Estimated by a model fitted to DFT

[ML-estimated HSE06] wurtzite ZnO, complex of a C_O substitution and a Si atom occupying a Zn site (remark: shallow levels aren't counted): E(+2/+1) − E_VBM = 0.61 eV
[ML-predicted HSE06] CuAu-I ordered InGaAs2 (P-4m2), nearest-neighbor pair of Zn at a Ga site and an Al atom occupying an In site, an ordered alloy: binding energy (positive if they attract) (Al_In(0) + Zn_Ga(-1) → Al_In–Zn_Ga(-1)) = -0.01 eV
[ML-predicted HSE06] α-Al2O3, Re on Al's site next to Ti on Al's site (remark: shallow levels aren't counted): 0/-1 thermodynamic level (from VBM) = 5.95 eV
[surrogate r2SCAN] monoclinic HfO2, Fe on Hf moving with a neighbouring V_Hf carrying total charge 0: energy barrier for diffusion (excluding formation) = 3.3 eV
[ML-predicted HSE06] Hf0.5Zr0.5O2 in hafnia's polar orthorhombic form, with Hf and Zr in alternate (001) planes, Ge on Hf's site next to In on Hf's site (remark: shallow levels aren't counted): +1/0 thermodynamic level (from VBM) = 0.61 eV
[surrogate HSE06] 4H-SiC, nearest-neighbor pair of substitutional S on the Si sublattice and Mo on the C site (remark: shallow levels aren't counted): +3/+2 level relative to the VBM = 0.49 eV
[surrogate r2SCAN] HfSiO4 (I41/amd), Mo migration by the interstitial mechanism, zircon-type, charge +1: long-range migration barrier = 0.79 eV
[ML-HSE06] zinc-blende GaAs, nearest-neighbor pair of a K interstitial and Li at a Ga site (remark: shallow levels aren't counted): ε(0/-1) − E_V = 0.01 eV
[ML-HSE06] wurtzite AlN, Ba on Al's site next to interstitial Fe: binding energy associated with Ba_Al(0) + Fe_i(+2) → Ba_Al–Fe_i(+2) = 1.42 eV
[ML-HSE06] MgO (Fm-3m), C on O's site next to interstitial Cr: pair binding energy (C_O(-2) + Cr_i(+1) → C_O–Cr_i(-1)) = 2.2 eV
[estimated HSE06] Sc2O3 (Ia-3), F_O bound to a nearest-neighbour O vacancy, q = +3, bixbyite: activation energy for migration = 1.03 eV
[ML-estimated HSE06] wurtzite GaN, one N atom in an interstitial position in the first coordination shell of Y occupying one Ga site (remark: shallow levels aren't counted): thermodynamic charge transition level (+1/0) from the valence band = 1.71 eV
[ML-HSE06] zinc-blende InP, Re in interstitial configuration, q = +1: migration energy = 1.37 eV
[surrogate HSE06] diamond-cubic Ge (Fd-3m), single As atom replacing Ge immediately neighbouring Zn at a site normally held by Ge: binding energy of the pair in charge state -1 = 0.87 eV
[ML-estimated HSE06] silicon, interstitial H in the first coordination shell of the F_i defect: energy released by the reaction F_i(+1) + H_i(-1) → F_i–H_i(0) = 1.57 eV
[estimated r2SCAN] La2O3 (P-3m1), interstitial Re atoms in the +2 charge state, hexagonal: activation energy for migration = 1.79 eV